README: all listed values are machine-learned estimates of what the stated method would give and should not be cited as calculations or measurements. Some random noise has been added.

The ML-DFT-HSE06 number for the E<sub>b</sub> (energy released on pairing) for neutral defects of the P<sub>Al</sub>–Si<sub>As</sub> complex in zinc-blende AlAs (F-43m) is 2.4 eV.
Using ML-DFT-HSE06, we find that the incremental interstitial binding energy for the defect in diamond-cubic Ge (Fd-3m) made by adding nickel at an interstitial site to a cluster of one Se substituted next to a vacancy (remark: all defects neutral) is about 2.7 eV.
With ML-DFT-r2SCAN, the segregation energy (minimum dopant energy over interface sites minus its energy within the semiconductor) for one nickel atom in an interstitial position at the interface of Si(100) with an overlayer of Hf5Ge3 (Mn5Si3 type) (remark: an idealized interface) is -1.70 eV.
Note on Sb(0001)/Sr2TiO4(001) with 10.0 boron atoms per square nanometre between film and substrate (remark: not checked against measurements): relaxed adhesion energy (work per area to split the interface, minimized over which surface keeps the impurity) with ML-DFT-r2SCAN is 0.6 J/m².
Method: ML-DFT-HSE06; property: defect-pair binding energy; structure: a single vanadium adatom with a single vanadium adatom as its nearest neighbour in MoSe2 monolayer (remark: all defects neutral); value: 2.0 eV.
Question: For a pair made of interstitial F and interstitial Zr in InGaZnO4 (IGZO) (P2/m, alloy with ordered site occupancy), what is the binding energy E_b (isolated defects minus complex) for neutral pair from neutral constituents in ML-DFT-HSE06? Answer: about 4.11 eV.
Checked the ML-DFT-r2SCAN interface segregation energy (lowest-energy interface site minus semiconductor bulk site) for interstitial vanadium located at the Si(111)/Mo3Ga boundary (remark: an idealized interface) and got about -2.2 eV.
For the best-site segregation energy of one copper atom in an interstitial position at the interface between MoB and SiGe(100) (remark: an idealized interface), ML-DFT-r2SCAN yields -1.06 eV.
